Q: What does ML-r2SCAN with HSE06 band edges give for CdSe(0001) with a TiRe overlayer (remark: this method failed a lab check)?
A: The hole barrier height is 1.9 eV.

Task: estimate the ML-r2SCAN with HSE06 band edges result for ZnS(110) with a Zr<sub>2</sub>Rh overlayer (remark: this method failed a lab check).
Answer: hole barrier height 2.4 eV

Task: estimate the ML-r2SCAN with HSE06 band edges result for RhPb2 on Ge(110) (remark: this method failed a lab check).
Answer: hole barrier height 0.0 eV

Task: estimate the ML-r2SCAN with HSE06 band edges result for InGaP<sub>2</sub>(110) with a RuO<sub>2</sub> overlayer (remark: this method failed a lab check).
Answer: hole barrier height 0.8 eV

Q: What does ML-r2SCAN with HSE06 band edges give for GaN(10-10) with a Sc<sub>5</sub>Pb<sub>3</sub> overlayer (remark: this method failed a lab check)?
A: The hole barrier height is 2.5 eV.

Task: estimate the ML-r2SCAN with HSE06 band edges result for AlN(0001) with a ZrSi<sub>2</sub> overlayer (remark: this method failed a lab check).
Answer: hole barrier height 3.2 eV

Q: What does ML-r2SCAN with HSE06 band edges give for GaP(001) with an AuIn<sub>2</sub> overlayer (remark: this method failed a lab check)?
A: The hole barrier height is 0.9 eV.

Task: estimate the ML-r2SCAN with HSE06 band edges result for InAs(110) with an YIn<sub>3</sub> overlayer (remark: this method failed a lab check).
Answer: hole barrier height 0.8 eV

Q: What does ML-r2SCAN with HSE06 band edges give for CdTe(110) with an AuIn<sub>2</sub> overlayer (remark: this method failed a lab check)?
A: The hole barrier height is 1.0 eV.

Task: estimate the ML-r2SCAN with HSE06 band edges result for AlGaN<sub>2</sub>(000-1) with an ErGa<sub>3</sub> overlayer (remark: this method failed a lab check; 4f levels left out).
Answer: hole barrier height 2.5 eV

Task: estimate the ML-r2SCAN with HSE06 band edges result for 4H-SiC(000-1) with a PtGa<sub>2</sub> overlayer (remark: this method failed a lab check).
Answer: hole barrier height 1.5 eV

Task: estimate the ML-r2SCAN with HSE06 band edges result for AlGaN<sub>2</sub>(0001) with an YSb overlayer (remark: this method failed a lab check).
Answer: hole barrier height 2.9 eV